Crystal  Space group  Method  Normalized volume derivative of the magnetic moment, (V/M)(dM/dV)
ReW4Si10  I4/m  ML-DFT-r2SCAN  3.4